These calculated values have been blurred a little, so none is exact

compound	case	method	binding energy (Fermi level at the host's own trapped hole's level) [eV]
monoclinic HfO2	W at a site normally held by Hf and Zr substituting for Hf side by side	approximate HSE06	0.32